Approximate values from a learned model for known or invented materials (not simulated directly)

Ti6RuSn2 (P-62m, No. 189) by ML-r2SCAN meta-GGA => intensity reflection coefficient at 450 nm 49 %
CrMnCo2 (P4/mmm, No. 123) by ML-r2SCAN meta-GGA => intensity reflection coefficient at 450 nm 61 %
Hf4Rh3Ga16 (P4/mmm, No. 123) by ML-r2SCAN meta-GGA => intensity reflection coefficient at 450 nm 54 %
Hf2GaRh3 (Immm) by ML-r2SCAN meta-GGA => intensity reflection coefficient at 450 nm 45 %